Please note that all values here are machine-learned estimates of the indicated method's results, not actual calculations or measurements. Some random noise has been added.

The interfacial work of separation for Ru(0001)/RuO₂(110) with 6.8 atoms/nm² of nitrogen between film and substrate (remark: not checked against measurements), according to surrogate r²SCAN, is 1.4 J/m².
At the surrogate HSE level, the total binding energy (fully separated minus clustered, neutral charge states throughout) for a single Ge3CV defect in elemental silicon is 1.82 eV.
We consider the defect in diamond-cubic Ge (Fd-3m) made by adding the nitrogen interstitial to the vacancy-dopant cluster Be2V (remark: all defects neutral), for which the surrogate HSE stepwise interstitial binding energy is 4.1 eV.
In surrogate r²SCAN, the bulk-to-interface segregation energy associated with one bismuth atom in place of a host Si atom at the plane of contact between Mo (bcc) and Si(110) (remark: an idealized interface) is about -0.6 eV.
According to surrogate r²SCAN, the relaxed interfacial work of separation for the Sn(100)/OsB₂(210) interface after the addition of an amount of chlorine equivalent to 1/4 ML (remark: not checked against measurements) equals about 1.0 J/m².
Surrogate r²SCAN | palladium at an interstitial site at the interface of C₄₉-TiSi₂ (C49) on Ge(001) (remark: an idealized interface) | dopant segregation energy | about -2.1 eV
We report the surrogate HSE sequential binding energy (energy with which the preformed neutral cluster holds one further neutral interstitial) for the W_i defect attached to a dopant-vacancy complex of composition As3V in diamond cubic silicon (Fd-3m, #227) as 1.8 eV.
In the case of one chromium atom in an interstitial position where V₂C meets Si(001) (remark: an idealized interface), the best-site segregation energy from surrogate r²SCAN is -2.4 eV.
Density functional theory with surrogate r2SCAN+rVV10 puts the interfacial work of separation for the Ca(001)/ReB₂(112̄0) stack with 8.9 atoms of fluorine per square nanometre between the layers (remark: this method has passed no lab check, and failed one on pairs that react) at 2.7 J/m².
Surrogate HSE puts the sequential binding energy (energy with which the preformed neutral cluster holds one further neutral interstitial) for the dopant-decorated vacancy In4V in silicon (Si) after capturing an extra boron atom between lattice sites at 1.72 eV.
What does surrogate r²SCAN give for the work of separation (relaxed separated slabs minus the joined interface, per unit area, with the impurity on its preferred side) of an interface holding 4.9 chlorine atoms per square nanometre between Sn(100) and C54-type TiSi₂(010) (remark: not checked against measurements)? 0.2 J/m².
The predicted binding energy of the complex (neutral pair from neutral constituents, energy cost of separating the pair) for the Cu_{i}–Li_{i} pair in 4H-SiC (No. 186), using surrogate HSE, is about 0.6 eV.
We report the surrogate HSE association energy (neutral defects, positive = bound) for the Al–Mo complex (Al_i–Mo_i) in zinc-blende CdTe (F-43m) as 1.7 eV.
Here the pair binding energy (neutral pair from neutral constituents, positive means attraction) for Sb on Ge's site next to interstitial Ti in diamond-cubic Ge (Fd-3m) is given by surrogate HSE as 0.5 eV.
For the relaxed separation energy per unit area for Ag(001)/Si-terminated V₃Si(111) with a sheet density of 2.6e14 oxygen atoms per cm² between film and substrate (remark: this method has passed no lab check, and failed one on pairs that react), the surrogate r2SCAN+rVV10 value is 1.5 J/m².
We consider a vacant site bordered by three S in substitutional positions in diamond cubic silicon (No. 227) after capturing an interstitial nitrogen atom, for which the surrogate HSE trapping energy (energy released when the neutral cluster binds one more neutral interstitial) is about 1.45 eV.
Going by surrogate HSE, the association energy (energy cost of separating the pair) for neutral defects for the complex formed by substitutional Nb and an interstitial Pd atom in diamond-cubic Ge (Fd$\bar{3}$m) should be 0.87 eV.
Surrogate r²SCAN interface segregation energy (referenced to the dopant inside the semiconductor, negative if the best interface site attracts it) for interstitial scandium at the Bi (arsenic type)/Si(111) interface (remark: an idealized interface): -1.5 eV.
